# ML estimates for possibly hypothetical materials (not calculations)

| Crystal | Space group | System | Theory | Remark | Result |
|---|---|---|---|---|---|
| a-ZnSiBTiOx (Zn:Si:B:Ti = 34:32:18:16) | - | - | ML-r2SCAN+rVV10 | a learned potential made the glass | formation energy -2.56 eV/atom |
| NH₄Fe(HPbS₂)Br₂ | C2/c | - | ML-HSE06 | - | electronic permittivity 4.45 |
| Sc₆Co₅Rh | Cmmm | - | ML-r²SCAN | - | phonon-limited resistivity at 300 K 8.1 μΩ cm |
| RhPd₅Tl₂H₂ | P4/mmm | - | ML-PBEsol | - | shear modulus 49.0 GPa |
| C₃H₆Br₂Co₂N₆ | P2₁/m | - | ML-r2SCAN+rVV10 | - | predicted band gap 1.69 eV |
| Sr₅Si₈O₂₁ | Pna2₁ | - | ML-HSE06 | - | electronic permittivity 2.52 |
| Ni₂MnO₄ | I4/mmm | neutral O vacancy, oxygen chemical potential at its upper limit | ML-r²SCAN | - | defect formation energy 3.07 eV |
| a-Ge-Hf-O (cation ratio Ge:Hf = 84:16) | - | - | ML-r2SCAN+rVV10 | a learned potential made the glass | Young's modulus 55 GPa |
| CuAu(101) on Li2SiO3(100) (lithium metasilicate structure) | - | - | ML-r2SCAN+rVV10 with HSE06 band edges | - | electron barrier 3.85 eV |
| NaSrCa₃Co₈GaGe₇(001) surface | I4mm | - | ML-r2SCAN+rVV10 | - | surface energy 0.40 J/m2 |
| a-Ge–Sb–Te–S (25 at.% Ge, 8 at.% Sb, 43 at.% Te and 24 at.% S) | - | - | ML-r2SCAN+D3 | a learned potential made the glass | predicted gap without tail states 1.19 eV |
| junction between NaSbO₃ and BaSn₀.₂₅Ti₀.₇₅O₃, (001) orientation, at the in-plane lattice constant of AgTaO₃ | - | - | an ML model of a dielectric-dependent hybrid + SOC | this method failed a lab check | electron barrier from the first layer into the second 1.13 eV |
| C-type dysprosium sesquioxide | - | Dy self-interstitial, under the most favorable growth conditions for the defect | ML-r2SCAN with HSE06 band edges | further charges may be stable | formation energy with Fermi level in mid gap -0.25 eV |
| AlCl₂F | Immm | - | ML-r2SCAN and r2SCAN+rVV10 | - | static permittivity 5.47 |
| a-Ge–Sb–Se (10 at.% Ge, 27 at.% Sb and 63 at.% Se) | - | - | ML-r2SCAN with HSE06's shift | a learned potential made the glass; this method failed a lab check | predicted Tauc gap 1.56 eV |
| P63/mmc TiSe(10-10) on P-3m1 BaMg2P2(0001) | - | - | ML-r2SCAN+rVV10 with HSE06 band edges | this method failed a lab check | electron barrier 0.85 eV |
| a-Te-Al-O-N (cation ratio Te:Al = 55:45, N/(N+O) = 0.34) | - | - | ML-HSE06 | a learned potential made the glass | predicted gap with tail states 2.81 eV |
| a-Si-Al-O-N (cation ratio Si:Al = 82:18, N/(N+O) = 0.07) | - | - | ML-HSE06 | a learned potential made the glass | predicted gap with tail states 5.43 eV |
| Li in Ag at 400 K | - | - | ML-r²SCAN | - | free energy of segregation to grain boundaries -0.10 eV |
| junction between In₀.₅Al₀.₁₂₅Ga₀.₃₇₅Sb and In₀.₂₅Al₀.₃₇₅Ga₀.₃₇₅Sb, (001) orientation, at the in-plane lattice constant of AlSb | - | - | ML-HSE06 + SOC | this method failed a lab check | hole barrier from the first layer into the second 0.17 eV |
| NiScSe2 | P63/mmc | - | ML-r2SCAN, averaged at 300 K, over all directions | - | mean hole mass 0.96 mₑ |
| NbMoCo2 | P63/mmc | - | ML-r²SCAN | - | bulk modulus 215 GPa |
| TaGa₃Si₂ | P6/mmm | - | ML-r²SCAN | - | energy of formation 0.08 eV/atom |
| Ca₄GeN₄(110) surface | P2₁/c | - | ML-r²SCAN | - | surface energy 1.11 J/m2 |